Approximate values: calculated results with some random noise added.

The approximate r²SCAN+rVV10 with HSE06 band edges number for the electron barrier of the berlinite-structured AlPO₄(10−12)/Ag(111) interface is 2.63 eV.
If you need the metastable transition level above valence band (-1/-2) for a Hf atom occupying a La lattice site complexed with a Ge atom occupying a La lattice site (Hf(La)–Ge(La)) in hexagonal La₂O₃ (No. 164) (remark: the host may rearrange around Ge_La–Hf_La(-2)), approximate HSE06 gives 4.4 eV.
For Te in place of As or P at the interface of In0.5Al0.5As on InP(001) (1.43×10¹⁴ per cm²), approximate HSE06 gives the segregation energy (from the interior of In0.5Al0.5As) as about -0.15 eV.
Q: What is the approximate r2SCAN binding energy (positive if they attract) (Re_W(+1) + v_W(-2) → Re_W–v_W(-1)) for a W monovacancy complexed with a Re atom occupying a W lattice site (V(W)–Re(W)) in 2H-WS₂ (remark: the donor level of Re_W is probably too deep)? A: about 1.0 eV.
Approximate r2SCAN | interstitial copper at the interface of Si₀.₅Ge₀.₅ grown on (110)-oriented silicon (0.6×10¹⁴ per cm²) (remark: the alloy is an ordered stand-in) | segregation energy (from the interior of Si) | about 0.0 eV
When diffusion of Pt-site Ru via Pt vacancies in cubic Pt (No. 225, fcc) (remark: The final single points moved r2SCAN's barrier by -0.27 eV, so it depends on the k-points, or on which electronic state a run finds) is treated with approximate r2SCAN, the activation energy of diffusion is 2.65 eV.
For interstitial Ni (Niᵢ) diffusion in orthorhombic YF₃ (No. 62, orthorhombic, neutral), approximate HSE06 gives the migration barrier (along [0 1 0]) as 0.97 eV.
Entry for a S atom occupying a C lattice site complexed with an O atom occupying a C lattice site (S(C)–O(C)) in 4H-SiC (No. 186): approximate r2SCAN binding energy (positive if they attract) (O_C(0) + S_C(+1) → O_C–S_C(+1)) = 1.22 eV.
